Formula & Symmetry & Functional & Remark & Result \\
\hline
Y₂OSe₂ & Pnma & ML-HSE06 & - & predicted energy band gap 2.48 eV \\
CdI2-type CoBr₂ & - & ML-r2SCAN+U+rVV10 & without LO-TO splitting & highest-frequency Γ mode without LO–TO splitting 217 cm^-1 \\